Estimates for ideal, clean interfaces

According to ML-estimated r²SCAN+rVV10, CoO(100) on a BaBiO3(111) substrate has an ideal work of separation (W_sep) of 1.19 J m-2.

At the ML-estimated r²SCAN+rVV10 level, Au(111) on an AlGaAs2(112) [zincblende (110)] substrate (remark: this method failed a lab check: work of separation) shows an ideal work of separation (W_sep) of 1.19 J m-2.

At the ML-estimated r²SCAN+rVV10 level, Pm-3m YAg(110) on P4/mbm KAlF4(001) (remark: this method failed a lab check: work of separation) shows an ideal work of separation (W_sep) of 0.33 J m-2.

According to ML-estimated r²SCAN+rVV10, TiO2(110) (P42/mnm) on an Ar(111) substrate has an ideal work of separation (W_sep) of 0.17 J m-2.

According to ML-estimated r²SCAN+rVV10, AlN(11-20) on a ScNiBi(110) substrate has an ideal work of separation (W_sep) of 1.63 J m-2.

According to ML-estimated r²SCAN+rVV10, P4/mmm TaRu(110) on I4/mmm OsAl2(110) (remark: this method failed a lab check: work of separation) has an ideal work of separation (W_sep) of 4.51 J m-2.

At the ML-estimated r²SCAN+rVV10 level, VTc(100) on a K(100) substrate shows an ideal work of separation (W_sep) of 0.93 J m-2.

At the ML-estimated r²SCAN+rVV10 level, the BiOCl(001)–K(110) interface (remark: this method failed a lab check: a work of adhesion's change between two substrates) shows a separation work of 0.72 J m-2.

At the ML-estimated r²SCAN+rVV10 level, Pnma Nb2C(011) on Pm-3m CoGa(110) shows an ideal work of separation (W_sep) of 2.66 J m-2.

At the ML-estimated r²SCAN+rVV10 level, YAg(111) on a Ba3SnO(111) substrate shows an ideal work of separation (W_sep) of 1.58 J m-2.

According to ML-estimated r²SCAN+rVV10, the GaN(11−20)–Ba(110) interface (remark: this method failed its lab check) has a separation work of 1.48 J m-2.

According to ML-estimated r²SCAN+rVV10, TmAu(100) on a ZnF2(100) substrate (remark: this method failed a lab check: work of separation) has an ideal work of separation (W_sep) of 2.74 J m-2.